# Approximate values from a learned model for real and hypothetical materials (not first-principles results)

CaSnTeO6 in P312, temperature: 300; ML-r2SCAN meta-GGA; mean lattice thermal conductivity with one isotope of each element at 300 K by the Boltzmann equation in r2SCAN: 10.4 W/(m K)
barium uranium oxide (BaU2O6) in Pnma, (010) surface plane, from the bulk band edges; ML-HSE06 hybrid DFT; ionization potential: 4.69 eV
PbTe(110)/CaMg2Bi2(0001) stack; ML-r²SCAN+rVV10 (remark: this method failed a lab check); work of separation: 0.63 J/m²
tungsten iron phosphide (WFe3P2) in Pmn21; ML-r2SCAN meta-GGA; plasma frequency: 1.38 eV
a-Ba-La-Zr-O (cation ratio Ba:La:Zr = 53:36:11); ML-r2SCAN meta-GGA (remark: a learned potential made the glass); static dielectric constant: 20.1
strontium trisulfide in P-421m, Ga_S center; ML-HSE06 hybrid DFT (remark: further charges may be stable); transition level above valence band (+1/0): 0.95 eV
PrNdZn4C2N2 in P1; ML-r2SCAN meta-GGA (remark: 4f levels left out); predicted band gap: 0.00 eV
Ta8AgSe2 in Cm; ML-r2SCAN meta-GGA; plasma frequency: 2.27 eV
Sr18Sb4Te9O3 in P-1; ML-HSE06 hybrid DFT; predicted band gap: 1.91 eV
K5Sc6In3Ag4Cl30 in P222; ML-r²SCAN+rVV10; electron effective mass: 9.2 m_e
Ga0.8Tb0.2O1.5/GaN interface; ML-r²SCAN with hybrid band edges (remark: a learned potential made the glass; this method failed a lab check; 4f levels left out); electron barrier: 0.64 eV
SiNi4PdPt7 in Pnma; ML-r2SCAN meta-GGA; mean linear thermal expansion at 300 K: 10.5 ppm/K